Estimates, from a fitted model

For each compound: ML-estimated band gap energy [eV]; ML-estimated enthalpy of formation [eV atom⁻¹]
BiAsSSe₂ 0.78, -0.23
H2Hg3(SiS4)2 2.76, -0.43
B₂Mo(ZnO₂)₆ 3.26, -2.04
IrSn₀.₆Se₁.₄ 0.90, -0.47
Na₀.₁K₀.₉AsSe₂ 1.89, -0.66
Al₂CuTe₀.₁Se₃.₉ 2.11, -0.87
AlP₀.₁₁Sb₀.₈₉ 1.61, -0.30
MgLi₂TiS₄ 2.04, -1.56